These calculated values have been blurred a little, so none is exact

Task: estimate the approximate HSE06 result for the Y_Hf-Y_Hf pair in monoclinic HfO2.
Answer: binding energy (attraction positive) for Y_Hf(-1) + Y_Hf(0) → Y_Hf–Y_Hf(-1) 0.45 eV

Task: estimate the approximate HSE06 result for the nearest-neighbour pair of the Ga vacancy and S occupying one N site in wurtzite GaN (space group P63mc) (remark: S_N–v_Ga can rearrange into a lower defect).
Answer: pair binding energy (S_N(+1) + v_Ga(-1) → S_N–v_Ga(0)) 2.03 eV